Output of a DFT surrogate for known or invented materials (not first-principles results).

crystal	space group	case	theory	remark	result
Hf-terminated SrHfO3(101) with a Sb(0001) overlayer	-	-	ML-r²SCAN+rVV10 with HSE06 band edges	-	n-type barrier height 3.44 eV
Cs1 Ge1 I6 Sc1	F-43m, cubic	-	ML-HSE06	-	estimated band gap Eg 2.94 eV
Nd4P3S2O19	Cm	-	ML-r²SCAN+rVV10	-	electron effective mass 12.8 m₀
monolayer WSSe (S side down) on TiN(100)	-	-	ML-r²SCAN+rVV10	-	unrelaxed separation energy per unit area 0.69 J/m²
non-crystalline Mg–Ba–O (28 at.% Mg, 22 at.% Ba and 50 at.% O)	-	-	ML-r²SCAN+rVV10	a learned potential made the glass	E-modulus 63 GPa
Cr1 Mg2 N4 Ta1	P2/m, monoclinic	-	ML-r2SCAN	-	hole eff. mass 1.03 m₀
NASICON-type NaHf2(AsO4)3	-	N at the O position	ML-r²SCAN with HSE06 band edges	further charges may be stable	transition level ε(0/-) measured from the VBM 2.73 eV
non-crystalline Ti–Zr–Hf–O (14 at.% Ti, 13 at.% Zr, 6.3 at.% Hf and 66.7 at.% O)	-	-	ML-r²SCAN with HSE06's shift	a learned potential made the glass; this method failed a lab check	estimated band gap energy by the Tauc method 4.27 eV
P42/mnm SnO2(101) on I-42d AgAlSe2(101), fit 3	-	-	ML-r²SCAN+rVV10 with HSE06 band edges	-	hole barrier from SnO2 into AgAlSe2 -2.39 eV
amorphous SiO2/HfO2 with a mixed-oxide dipole layer (75% Dy, 25% B)	-	-	ML-r2SCAN	a learned potential made the glass; this method failed a lab check; the HfO2 is largely crystalline	ΔVth -0.310 V
Hf3Sn2S8	C2/m	-	ML-r²SCAN+rVV10	-	hole eff. mass 0.55 m₀
cubic LaAlO3(110)/CrN(100) stack	-	-	ML-r²SCAN+rVV10	this method failed a lab check	W_sep 1.41 J/m²
Ge1 O8 Ti3	Cmmm, orthorhombic	-	ML-HSE06	-	estimated band gap Eg 3.05 eV
Co2 Lu6 Si1	Immm, orthorhombic	-	ML-r2SCAN	-	B0 69 GPa
Ga1 Sn1	Cmcm, orthorhombic	-	ML-PBEsol	-	shear modulus of elasticity 18.5 GPa
ZnO(0001) covered by Ti3AlC2	-	-	ML-r²SCAN with HSE06 band edges	this method failed a lab check	n-type barrier height -0.52 eV
Cu2GeSe3(010) on a ZrSe3(001) substrate	-	-	ML-r²SCAN+rVV10 with HSE06 band edges	-	hole barrier from Cu2GeSe3 into ZrSe3 0.39 eV
HfGeO4(112) with a Rh(001) overlayer	-	-	ML-r²SCAN+rVV10 with HSE06 band edges	-	n-type barrier height 3.02 eV
(10-10)-oriented Al2 Cd3 Te6 surface	R3, rhombohedral	-	ML-r²SCAN+rVV10	-	surface energy per unit area 0.43 J/m²
(011)-oriented Ir1 P1 Y4 surface	Pnma, orthorhombic	-	ML-r2SCAN	-	WF 2.95 eV
Sc6PS5	C2/m	(100) surface	ML-LDA	-	WF 3.08 eV
K2PdO2	Immm	(011) surface, from the bulk band edges	ML-r²SCAN+rVV10	-	ionization energy 2.13 eV
Ti5AlGa6W3N7	P6322	(0001) surface	ML-r2SCAN	-	WF 4.36 eV
(0001)-oriented Al3 Co3 O12 Ta1 surface	R-3, rhombohedral	-	ML-r2SCAN	-	ionization energy 7.39 eV
Ag6 Al6 Ca1	Immm, orthorhombic	-	ML-r2SCAN	-	formation energy from the elements -0.15 eV/atom
Mo5 Ti1 Zn6	Immm, orthorhombic	-	ML-r2SCAN	-	formation energy from the elements -0.01 eV/atom
non-crystalline Si–Al–Ti–O–N (30.8 at.% Si, 4.8 at.% Al, 1.1 at.% Ti, 48.1 at.% O and 15.2 at.% N)	-	-	an ML model of a learned potential	-	volumetric mass density 2.52 g/cm3
B2 Na4 O5	C2/c, monoclinic	-	ML-r2SCAN	-	hole eff. mass 8.7 m₀
(01-12)-oriented Au7 Co1 Cr4 Sb12 surface	R-3, rhombohedral	-	ML-r2SCAN	-	DFT-r2SCAN OH adsorption energy -0.31 eV
C1 In1 V2	R-3m, rhombohedral	-	ML-r2SCAN	-	B0 147 GPa
grossular garnet Ca3Al2Si3O12	-	Al-on-Ca antisite defect	ML-r²SCAN with HSE06 band edges	further charges may be stable	transition level ε(0/-) measured from the VBM 6.62 eV
amorphous Fe34P23Zr12Co31	-	-	ML-r2SCAN	a learned potential made the glass; the modulus is about 15% above a fully relaxed glass's	E-modulus 152 GPa